Estimates, from a fitted model

Columns: ML-estimated formation enthalpy [eV atom⁻¹]; ML-estimated volume per atom [Å³]
Cd2SiS4: -0.8, 22.5
Rb2BePbF6: -2.9, 16.57
MoAlC: -0.29, 12.10
GaO: -2.0, 14.67
Ca2C: -0.19, 22.7
V3Ni5: -0.15, 11.72
Sc2Ge: -0.9, 20.4
Ag3Si4: 0.08, 17.56